Formula; Method; Remark; Work of separation [J/m²]
Fm-3m PbS(100) on I4/mcm KN3(112); ML-r²SCAN+rVV10; this method failed a lab check; 0.39